| compound | space group | system | method | energy cost of swapping two nearby atoms [eV] |
|---|---|---|---|---|
| B12Ni31 | P321, no. 150 | Ni_B + B_Ni antisite pair, charge: 0 | ML-r2SCAN meta-GGA | 1.50 |